Rough figures, taken from calculations and perturbed at random

[approximate HSE06] zircon, ZrSiO4, substitutional fluorine on the oxygen sublattice next to nitrogen on the oxygen site (remark: the host may rearrange around F_O–N_O(-2)): thermodynamic charge transition level (0/-2) from the valence band = 5.86 eV
[approximate HSE06] GeO2, Co on interstitial sites carrying total charge +2, α-quartz, unpaired electrons: 3: activation energy for migration (along [0 0 1]) = 0.33 eV
[approximate HSE06] monoclinic HfO2, complex of W on the Hf sublattice and one Ca atom in place of a host Hf atom at nearest-neighbour separation: binding energy of the -2 complex = 0.11 eV
[approximate HSE06] SiGe, ordered as zinc blende (the real alloy is random), Ga substituting for Si paired with substitutional Ga on the Si sublattice: binding energy (positive if they attract) (Fermi level at mid-gap) = -0.39 eV